Estimated by a model fitted to DFT

rhombohedral LaAlO3, complex of substitutional Sr on the La site and substitutional Re on the Al site at nearest-neighbour separation; surrogate HSE06; defect-pair binding energy for Re_Al(+4) + Sr_La(-1) → Re_Al–Sr_La(+3) 0.59 eV
2H-MoS2 [P63/mmc], complex of substitutional germanium on the molybdenum sublattice and manganese at a molybdenum site; ML-HSE06; binding energy of the neutral pair 0.51 eV
InGaZnO4 [P2/m], one Fe atom in place of a host Zn atom as a nearest neighbour of the In monovacancy, an ordered alloy; ML-predicted HSE06; energy released by the reaction Fe_Zn(+1) + v_In(-3) → Fe_Zn–v_In(-2) 1.06 eV
beta-SiC, substitutional Sb on the Si site next to the Al_Si substitutional defect; ML-HSE06; energy released by the reaction Al_Si(-1) + Sb_Si(+1) → Al_Si–Sb_Si(0) 0.42 eV
o-HfO2 [Pca21], Ca_Hf substitution next to a Co_i interstitial; surrogate HSE06; binding energy for Ca_Hf(-2) + Co_i(+1) → Ca_Hf–Co_i(-1) 0.74 eV
zinc-blende InP [F-43m], complex of the Be-on-In substitution and substitutional In on the P site at nearest-neighbour separation; ML-predicted HSE06; binding energy (positive if they attract) (Be_In(-1) + In_P(+2) → Be_In–In_P(+1)) 1.52 eV
wurtzite AlN, Sn_Al-Ta_Al complex; surrogate HSE06; complex binding energy, Sn_Al(-1) + Ta_Al(-1) → Sn_Al–Ta_Al(-2) 1.08 eV
zircon, ZrSiO4, Ti_Zr substitutional defect paired with Cu substituting for Zr at nearest-neighbour distance; ML-predicted HSE06; binding energy (positive if they attract) (Cu_Zr(-2) + Ti_Zr(0) → Cu_Zr–Ti_Zr(-2)) 0.27 eV